None of the values below was calculated or measured; each is a machine-learned estimate of what the named method would yield. Some random noise has been added.

Modelling the Ru (0001)-on-rutile-structured RuO2 (110) interface carrying 10.2 atoms/nm² of phosphorus (remark: not checked against measurements) with surrogate r2SCAN, one finds that the work of separation (relaxed, with the impurity staying on whichever surface gives the lower energy) is 2.0 J/m^2.
Next is CuPd (110) bonded to spinel-structured ZnGa2O4 (001) with aluminum at a dose of 5.8e14 cm^-2 in between (remark: this method failed a lab check: a work of adhesion's change between two substrates), where surrogate r2SCAN+rVV10 puts the work of separation after relaxation at 2.4 J/m^2.
Here the relaxed adhesion energy (work per area to split the interface, minimized over which surface keeps the impurity) for a layer of Au (001) on a substrate of rhombohedral trifluoride-structured AlF3 (01-12) with fluorine at a coverage of 1/3 ML sandwiched between them (remark: not checked against measurements) is given by surrogate r2SCAN as about 0.8 J/m^2.
Estimated relaxed separation energy per unit area for TiAl (101) bonded to HfO2 (111) (baddeleyite type) with a sheet density of 7.2e14 chlorine atoms per cm² in between (remark: not checked against measurements) (surrogate r2SCAN): 0.0 J/m^2.
The surrogate r2SCAN data give the relaxed separation work (lower of the values for leaving the impurity on the film or on the substrate) for a layer of Pb (001) on a substrate of calcium hexaboride-structured LaB6 (111) with 1.08 ML of chlorine sandwiched between them (remark: not checked against measurements) as about 0.5 J/m^2.
The work of separation (relaxed separated slabs minus the joined interface, per unit area, with the impurity on its preferred side) obtained with surrogate r2SCAN+rVV10 for Pd (111) on rutile-structured IrO2 (110) with chlorine at a coverage of 1/2 ML trapped beneath the film (remark: this method has passed no lab check, and failed one on pairs that react) is about 1.1 J/m^2.
The short answer is that the surrogate r2SCAN+rVV10 work of separation (relaxed, with the impurity staying on whichever surface gives the lower energy) for the Pt (111)/rock salt-structured MgO (110) interface after the addition of boron at a coverage of 0.62 ML (remark: this method failed a lab check: a work of adhesion's change between two substrates) is 3.0 J/m^2.
With exchange and correlation described by surrogate r2SCAN+rVV10, the relaxed adhesion energy (work per area to split the interface, minimized over which surface keeps the impurity) for an interface holding aluminum at a dose of 7.0e14 cm^-2 between Cu3Au (111) and Al-terminated 211 MAX-structured Ti2AlN (0001) (remark: this method has passed no lab check, and failed one on pairs that react) is about 2.1 J/m^2.
The short answer is that the surrogate r2SCAN+rVV10 interfacial work of separation for an overlayer of Ag (111) on matlockite-structured LaOBr (001) with hydrogen at 2.9 atoms per nm² at the buried interface (remark: this method failed a lab check: a work of adhesion's change between two substrates) is 0.41 J/m^2.
For Sn (100)/lithium niobate-structured LiTaO3 (11-20) with 5.7 sulfur atoms per square nanometre between film and substrate (remark: not checked against measurements), the relaxed work of separation at the surrogate r2SCAN level of theory is about 0.4 J/m^2.
We report the surrogate r2SCAN+rVV10 relaxed separation work (lower of the values for leaving the impurity on the film or on the substrate) for ZrO2 (001) (tetragonal zirconia type) covered first with carbon at an areal density of 4.4 nm^-2 and then with Mo (110) (remark: this method failed a lab check: a work of adhesion's change between two substrates) as 1.6 J/m^2.
The surrogate r2SCAN+rVV10 result for the work of separation after relaxation of rock salt-structured NaF (001) coated with Ga (010), with nitrogen at 0.56 monolayer coverage at the boundary (remark: this method failed a lab check: a work of adhesion's change between two substrates) is 0.4 J/m^2.
For a system consisting of an interface holding hydrogen at an areal density of 3.3 nm^-2 between AgMg (110) and Mg-terminated aluminium diboride-structured MgB2 (0001) (remark: not checked against measurements), the surrogate r2SCAN relaxed work of separation (impurity left on the energetically preferred surface) is about 1.5 J/m^2.
Surrogate r2SCAN | an overlayer of Rh (001) on ZrO2 (100) (polar orthorhombic hafnia type) with hydrogen at 0.92 monolayer coverage at the buried interface (remark: not checked against measurements) | relaxed work of separation | 0.5 J/m^2
Result for Ru (0001) on ZrO2 (-111) (baddeleyite type) with 13.5 chromium atoms per square nanometre where the two meet (remark: this method failed a lab check: a work of adhesion's change between two substrates), surrogate r2SCAN+rVV10 level, relaxed separation work: about 2.8 J/m^2.
Note that the surrogate r2SCAN+rVV10 interfacial work of separation (both surfaces relaxed, impurity retained by the one that binds it more strongly) for delafossite-structured PtCoO2 (01-12) covered first with 3.5 carbon atoms per square nanometre and then with Ag (001) (remark: this method has passed no lab check, and failed one on pairs that react) is about 1.7 J/m^2.
We consider W (110) on Fe2P-structured Pd2Si (0001) with 11.1 sulfur atoms per square nanometre trapped beneath the film (remark: this method has passed no lab check, and failed one on pairs that react), for which the surrogate r2SCAN+rVV10 relaxed interfacial work of separation is 0.9 J/m^2.
Note on the Sr (001)/BaO-terminated cubic perovskite-structured BaZrO3 (001) interface after the addition of a sheet density of 3.6e14 fluorine atoms per cm² (remark: this method failed a lab check: a work of adhesion's change between two substrates): work of separation (relaxed separated slabs minus the joined interface, per unit area, with the impurity on its preferred side) with surrogate r2SCAN+rVV10 is about 0.7 J/m^2.
